Estimates, from a fitted model

pretty sure the ML-estimated thermal conductivity of Mn3Cr2Ti3O12 is 1.47 W/mK

pretty sure the ML-estimated thermal conductivity of LaAlS3 is 0.75 W/mK

pretty sure the ML-estimated thermal conductivity of chromium diarsenide is 6.7 W/mK

pretty sure the ML-estimated thermal conductivity of V5Bi3In is 2.53 W/mK